Surrogate-model predictions for materials that may not exist (not first-principles results).

ML-DFT (r2SCAN) gives CuPd$_4$Y$_2$Sb$_3$ (P4mm) a spin polarisation of current of 9 %. ML-DFT (r2SCAN) gives AuNiCu (P3m1) a spin polarisation of current of 41 %. ML-DFT (r2SCAN) predicts that NiAuMg$_2$ (P4mm) has a spin polarisation of current of 30 %. ML-DFT (r2SCAN) gives Cd$_2$Ni$_9$Zr (R$\bar{3}$m) a spin polarisation of current of 19 %. ML-DFT (r2SCAN) predicts that MgTi6CuPdS13 (P4/mmm) has a spin polarisation of current of -5 %. ML-DFT (r2SCAN) gives Ni5Ga (Cm) a spin polarisation of current of 60 %. ML-DFT (r2SCAN) gives Ti3NiPt2GaCa2 (P1) a spin polarisation of current of 2 %. ML-DFT (r2SCAN) gives Np$_3$GaCs$_3$S$_8$ (R$\bar{3}$m) a spin polarisation of current of 97 %. ML-DFT (r2SCAN) predicts that CNi$_2$Pt (P4/mmm) has a spin polarisation of current of 10 %. ML-DFT (r2SCAN) gives ScMg$_4$V$_5$ (P4/mmm) a spin polarisation of current of 6 %. ML-DFT (r2SCAN) gives AuPd$_2$GaV$_{12}$ (C2) a spin polarisation of current of -8 %. ML-DFT (r2SCAN) gives Pt$_3$IrSn$_3$Fe$_2$Ta (Fm$\bar{3}$) a spin polarisation of current of 21 %.